Surrogate-model predictions

Calculations on Se on As's site next to Zr on B's site in cubic BAs (F-43m) with ML-hybrid DFT (HSE06) yield a binding energy (positive if they attract) (Se_As(+1) + Zr_B(+1) → Se_As–Zr_B(+2)) of -0.26 eV.

Calculations on K on La's site next to interstitial Li in hexagonal La2O3 (P-3m1) with ML-predicted hybrid DFT (HSE06) (remark: shallow levels aren't counted) yield a transition level above valence band (+1/-1) of 1.01 eV.

Calculations on N on O's site next to interstitial Be in alpha-quartz SiO2 (P3221) with ML-predicted hybrid DFT (HSE06) yield a binding energy (positive if they attract) (N_O(0) + Be_i(+2) → N_O–Be_i(+2)) of 0.63 eV.

With ML-hybrid DFT (HSE06), we obtain for the complex formed by an arsenic-for-oxygen substitution and an aluminum-for-yttrium substitution (As_O–Al_Y) in cubic Y2O3 a binding energy (positive if they attract) (Al_Y(0) + As_O(+3) → Al_Y–As_O(+3)) of 2.32 eV.

With estimated hybrid DFT (HSE06), we obtain for Ge on In's site next to interstitial C in zinc-blende InP (F-43m) (remark: shallow levels aren't counted) a transition level below conduction band (0/-1) of 0.02 eV.

With surrogate hybrid DFT (HSE06), we obtain for P on Si's site next to Sc on Hf's site in HfSiO4 (I41/amd) a binding energy (positive if they attract) (Fermi level at the valence band's top) of -0.04 eV.

Calculations on the complex formed by oxygen on the gallium site and a lithium-for-gallium substitution (O_Ga–Li_Ga) in beta-Ga2O3 (No. 12) with ML-hybrid DFT (HSE06) (remark: shallow levels aren't counted) yield a transition level above valence band (+1/0) of 1.14 eV.

With surrogate hybrid DFT (HSE06), we obtain for the complex formed by a silicon-for-beryllium substitution and a fluorine-for-oxygen substitution (Si_Be–F_O) in bromellite (BeO) (remark: shallow levels aren't counted) a transition level below conduction band (-1/-3) of 1.06 eV.

With ML-hybrid DFT (HSE06), we obtain for the complex formed by a manganese interstitial and a manganese interstitial (Mn_i–Mn_i) in zinc blende SiGe (ordered alloy structure) (remark: shallow levels aren't counted) a transition level below conduction band (+1/0) of 0.33 eV.

With ML-estimated hybrid DFT (HSE06), we obtain for the complex formed by a tungsten-for-aluminum substitution and a magnesium-for-aluminum substitution (W_Al–Mg_Al) in rhombohedral perovskite LaAlO3 a binding energy (positive if they attract) (Mg_Al(-1) + W_Al(+3) → Mg_Al–W_Al(+2)) of 0.53 eV.

Calculations on the complex formed by a manganese interstitial and a cadmium-for-silicon substitution (Mn_i–Cd_Si) in beta-Si3N4 with surrogate hybrid DFT (HSE06) yield a binding energy (positive if they attract) (Cd_Si(-2) + Mn_i(+2) → Cd_Si–Mn_i(0)) of 3.24 eV.

Calculations on the complex formed by an iron-for-aluminum substitution and a fluorine-for-oxygen substitution (Fe_Al–F_O) in alpha-Al2O3 with estimated hybrid DFT (HSE06) yield a binding energy (positive if they attract) (F_O(+1) + Fe_Al(-1) → F_O–Fe_Al(0)) of 0.85 eV.

With ML-hybrid DFT (HSE06), we obtain for Hf on O's site next to interstitial vanadium (V, which isn't a vacancy) in HfO2 (Pca21) (remark: shallow levels aren't counted) a transition level above valence band (+5/+3) of 2.93 eV.

Calculations on the complex formed by an oxygen interstitial and a lithium-for-calcium substitution (O_i–Li_Ca) in cubic CaF2 (No. 225) with ML-hybrid DFT (HSE06) (remark: shallow levels aren't counted) yield a transition level above valence band (-1/-2) of 4.76 eV.

With ML-hybrid DFT (HSE06), we obtain for the complex formed by a manganese interstitial and a germanium-for-aluminum substitution (Mn_i–Ge_Al) in 2H-AlN a binding energy (positive if they attract) (between neutral defects) of 1.12 eV.

Calculations on the complex formed by a scandium-for-gallium substitution and an oxygen-for-phosphorus substitution (Sc_Ga–O_P) in 3C-GaP with ML-predicted hybrid DFT (HSE06) yield a binding energy (positive if they attract) (Fermi level at the conduction band's bottom) of 0.88 eV.

With ML-predicted DFT (r2SCAN), we obtain for oxygen interstitial migration in 3C-SiC (No. 216) (doubly negative) a migration barrier of 2.99 eV.

With ML-predicted hybrid DFT (HSE06), we obtain for the complex formed by a carbon interstitial and the vacancy (C_i–Vac_Si) in diamond cubic Si a binding energy (positive if they attract) (v_Si(0) + C_i(0) → v_Si–C_i(0)) of 3.23 eV.

Calculations on W on Cu's site next to interstitial H in Cu2O (Pn-3m) with surrogate hybrid DFT (HSE06) yield a binding energy (positive if they attract) (Fermi level at the valence band's top) of -0.43 eV.

Calculations on the complex formed by a silicon-for-titanium substitution and a beryllium-for-titanium substitution (Si_Ti–Be_Ti) in tetragonal SrTiO3 (No. 140) with surrogate hybrid DFT (HSE06) (remark: shallow levels aren't counted) yield a transition level above valence band (0/-2) of 0.94 eV.

Calculations on the complex formed by an antimony-for-indium substitution and a hafnium-for-indium substitution (Sb_In–Hf_In) in CuAu-type InGaAs2 (ordered alloy structure) with ML-hybrid DFT (HSE06) yield a binding energy (positive if they attract) (Hf_In(+1) + Sb_In(+2) + 2 e⁻ → Hf_In–Sb_In(+1)) of -0.34 eV.

With surrogate DFT (r2SCAN), we obtain for vacancy-mediated carbon diffusion on the tungsten sublattice in bcc W (No. 229) a migration barrier of 1.88 eV.

Calculations on chlorine interstitial migration in diamond-cubic Ge (No. 227) (singly negative) with ML-DFT (r2SCAN) yield a migration barrier of 1.14 eV.

With ML-predicted hybrid DFT (HSE06), we obtain for C on Zn's site next to interstitial K in wurtzite ZnO (P63mc) a binding energy (positive if they attract) (C_Zn(+2) + K_i(+1) → C_Zn–K_i(+3)) of -0.37 eV.